According to ML-DFT (r2SCAN), the calcium rhenium oxide CaReO$_4$ (Cmcm, No. 63) has an ω$_p$ of 2.1 eV.
At the ML-DFT (r2SCAN) level, K2ZnO2 (P21/c) shows an ion-clamped dielectric constant of 3.0.
At the ML-r²SCAN with HSE06's shift level, melt-quenched amorphous Te$_{0.69}$Se$_{0.16}$Ge$_{0.15}$ (remark: a learned potential made the glass; this method failed a lab check) shows an estimated E$_{Tauc}$ of 0.7 eV.
At the ML-DFT (r2SCAN) level, the beryllium tin sulfide BeSnS$_2$ (P3m1, No. 156) shows a bulk modulus B of 58 GPa.
According to ML-DFT (r2SCAN), Tl4Al6SiS13 (I-4c2) has an estimated VBM–CBM gap of 3.0 eV.
At the ML-r²SCAN+rVV10 with HSE06 band edges level, the trigonal HfS$_2$ (0001)/monoclinic YNbO$_4$ (010) heterojunction shows a valence band offset ΔE$_v$ (positive if lower in YNbO$_4$) of 1.6 eV.
At the ML-DFT (r2SCAN) level, the (-111) surface of Cl$_6$CoGa$_2$S$_2$Zn$_3$ (P-1, No. 2) shows a γ$_{surf}$ of 0.2 J/m^2.
According to ML-DFT (r2SCAN), amorphous Zr64Pb26Bi10 oxide (remark: a learned potential made the glass) has a static relative permittivity ε$_r$ of 24.
At the ML-BEEF-vdW level, Pt$_5$Al$_3$ intermetallic (P2, No. 3) shows an estimated VBM–CBM gap of 0.0 eV.
At the ML model of the study of adsorption in HSE06+D4 (starting from r²SCAN's structures) level, the (210) surface of MnAl3N4 (Cm) shows a hydrogen adsorption energy E$_{ads}$ at the HSE06-D4 level of -1.2 eV.
At the ML-DFT (r2SCAN) level, BaAg4F12 (Im-3m) shows an estimated VBM–CBM gap of 0.0 eV.
At the ML model of the study of adsorption in HSE06+D4 (starting from r²SCAN's structures) level, the (100) surface of gallium arsenate (I-4, No. 82) shows a hydrogen adsorption energy E$_{ads}$ at the HSE06-D4 level of -0.3 eV.
According to ML-DFT (r2SCAN), La$_3$Ni on an a-ZrO$_2$ substrate (remark: a learned potential made the glass) has an unrelaxed work of separation of 3.8 J/m^2.
According to ML-r²SCAN with HSE06 band edges, V on Sc's site in BaScN2 (Fmm2) (in the growth that favours it most) (remark: further charges may be stable) has a formation energy (E$_F$ = E$_g$/2) of 0.7 eV.
According to ML-DFT (r2SCAN), amorphous Hf39Al33Zr28 oxide (remark: a learned potential made the glass) has a static relative permittivity ε$_r$ of 17.
At the ML-GW (G₀W₀@HSE06) level, Ag$_2$NaO$_{18}$Sb$_3$Te$_3$ (P-31c, No. 163) shows an estimated VBM–CBM gap of 3.1 eV.
At the ML-r²SCAN and HSE06 level, the strontium ruthenium oxide SrRuO$_4$ (P-1, No. 2) shows a total (electronic + ionic) dielectric constant of 12.
According to ML-r²SCAN+rVV10, face-centered cubic Pt (110) deposited on trigonal La$_2$O$_2$S (0001) (remark: this method failed a lab check) has a W$_{sep}$ of 1.7 J/m^2.
According to ML-r²SCAN+rVV10, melt-quenched amorphous S$_{0.66}$In$_{0.34}$ (remark: a learned potential made the glass) has an E-modulus of 37 GPa.
At the ML model of a dielectric-dependent hybrid+SOC level, β-AlGaO3/β-Al0.5In0.25Ga1.25O3 on β-Al0.5Ga1.5O3(010) (remark: this method failed a lab check) shows a valence band offset ΔE$_v$ (positive if lower in β-Al$_{0.5}$In$_{0.25}$Ga$_{1.25}$O$_3$) of -0.1 eV.
According to an ML model of a dielectric-dependent hybrid+SOC, a β-AlGa$_{0.5}$In$_{0.5}$O$_3$/β-Ga$_{1.25}$Al$_{0.75}$O$_3$ heterostructure, strained to β-Al$_{0.5}$Ga$_{1.5}$O$_3$ (−201) (remark: this method failed a lab check) has a conduction band offset ΔE$_c$ (positive if lower in β-AlIn$_{0.5}$Ga$_{0.5}$O$_3$) of 0.4 eV.
According to ML-DFT (r2SCAN), Y$_3$ZnGa$_3$ intermetallic (C2/m, No. 12) has a formation enthalpy of -0.7 eV/atom.
At the ML-r²SCAN with HSE06's shift level, melt-quenched amorphous Nb$_{0.58}$Zr$_{0.42}$O$_{2.29}$ (remark: a learned potential made the glass; this method failed a lab check) shows an estimated E$_{Tauc}$ of 4.3 eV.
According to ML-DFT (r2SCAN), the yttrium ruthenium oxide Y$_3$RuO$_6$ (R-3, No. 148) has a shear modulus G of 63 GPa.
At the ML-r²SCAN+rVV10 level, a-Ti$_{0.78}$In$_{0.17}$As$_{0.05}$ (remark: a learned potential made the glass) shows a formation energy relative to the pure elements of -0.1 eV/atom.
According to ML-DD-RSH-CAM, nitrogen substituting for mercury in magnesium mercury tin arsenide MgHgSn$_2$As$_4$ (I-4, No. 82) (remark: further charges may be stable) has a (0/+) CTL above the VBM of 0.4 eV.
At the ML-hybrid DFT (HSE06) level, Cl$_5$CsF$_2$Fr$_3$H (P4/mmm, No. 123) shows an estimated VBM–CBM gap of 4.7 eV.
At the ML-r²SCAN+rVV10 level, cubic CdSe (110) deposited on rhombohedral Th$_3$N$_4$ (0001) (remark: this method failed a lab check) shows a W$_{sep}$ of 0.7 J/m^2.
According to ML-r²SCAN+rVV10, a film of Re (0001) on La$_2$O$_3$ (0001) (remark: this method failed a lab check) has a W$_{sep}$ of 1.3 J/m^2.
At the ML-r²SCAN+U level, Sr2MgPbO4 (P21/m) shows a formation enthalpy of -2.5 eV/atom.
At the ML-r²SCAN+rVV10 level, Al$_2$KNaSe$_7$Y$_2$ (P4$_3$2$_1$2, No. 96) shows an effective mass of a hole (m*$_h$) of 1.5 m₀.
At the ML-DFT (r2SCAN) level, the Pt–Ba antisite pair in Ba$_2$Pt$_3$Zn intermetallic (Pmm2, No. 25) (charge: 0) shows a ΔE for site exchange of a nearby atom pair of 4.6 eV.